crystal & space group & method & mean hole mass [mₑ] \\
\hline
Ca$_3$SrSe$_4$ & Cmmm & an ML model of a calculation of effective masses (r²SCAN on HSE06+D3's structure, without spin-orbit coupling) & 0.7 \\